Surrogate-model predictions

Nb2C(201) grown on ThGe(100) by estimated r2SCAN+rVV10 → interfacial work of separation 3 J m-2
MnSb(10-11) grown on SrWO4(101) by estimated r2SCAN+rVV10 (remark: this method failed a lab check: work of separation) → interfacial work of separation 0.7 J m-2